Estimated by a model fitted to DFT

[surrogate r²SCAN+rVV10] B₆P (101̄1)/As₂Se₃ (010): work of separation = 2.19 J/m²